Rough figures, taken from calculations and perturbed at random.

Here the segregation energy from the bulk for the As-doped a-Co$_{0.50}$Si$_{0.50}$/Si contact (sample 1, dopant on Si site 1 in plane 4, with 4 Si neighbors) is given by approximate r2SCAN (Ansatz, on VASP's structure) as about -0.70 eV.
For the segregation energy from the bulk of the P-doped a-Ti$_{0.33}$Si$_{0.67}$/Si contact (sample 2, dopant on Si site 1 in plane 3, with 4 Si neighbors), approximate r2SCAN (VASP, relaxed, k points: 4) yields -0.65 eV.
If approximate HSE06 + spin-orbit coupling is used for the arsenic dopant replacing silicon at film site 11, next to 5 Ti and 2 Si atoms, in sample 6 of an amorphous Ti$_{0.50}$Si$_{0.50}$ contact to silicon, the resulting segregation energy from the bulk is -0.74 eV.
Approximate r2SCAN (VASP, relaxed, k points: 3) puts the segregation energy from the bulk for C for Ge in plane 2 (site 5, with 3 Ge and 1 Si as neighbours) at a contact of amorphous Ti0.50(Si,Ge)0.50 on Si0.5Ge0.5, wide sample 9 at 0.36 eV.
What does approximate r2SCAN (VASP, relaxed, k points: 4) give for the segregation energy from the bulk of the As-doped a-Ti$_{0.50}$Si$_{0.50}$/Si contact (sample 14, dopant on Si site 4 in plane 4, with 4 Si neighbors)? -0.37 eV.
The short answer is that the approximate r2SCAN (VASP, relaxed, spin orbit: False) segregation energy from the bulk for indium replacing silicon at site 4 (surrounded by 1 Ti and 4 Si) in atomic plane 3 of sample 11 of an amorphous Ti$_{0.50}$Si$_{0.50}$ contact on silicon is about -1.41 eV.
The segregation energy from the bulk obtained with approximate r2SCAN (VASP, relaxed, spin orbit: False) for the indium interstitial at site 2 (2 Ti and 7 Si neighbours) in an amorphous Ti$_{0.50}$Si$_{0.50}$ contact layer on silicon (sample 25) is about -0.84 eV.
For the segregation energy from the bulk of the Ge-site As impurity in the amorphous overlayer of Ti$_{0.50}$(Si,Ge)0.50/Si$_{0.5}$Ge$_{0.5}$ contact sample #11 (site #11, neighbors Ti ×5, Ge ×2, Si ×1), approximate r2SCAN (VASP, relaxed) yields -1.59 eV.
With approximate HSE06 + spin-orbit coupling, the segregation energy from the bulk for the As-for-Si substitution in layer 3 of a-Ti$_{0.50}$(Si,Ge)0.50/Si$_{0.5}$Ge$_{0.5}$ interface sample 6 (site 1, NN: 2 Ge + 2 Si) is about -1.0 eV.
Modelling P for Si in the film (site 13, with 6 Ti and 1 Si as neighbours) at a contact of amorphous Ti0.50Si0.50 on Si, sample 8 with approximate HSE06 + spin-orbit coupling, one finds that the segregation energy from the bulk is about -1.34 eV.
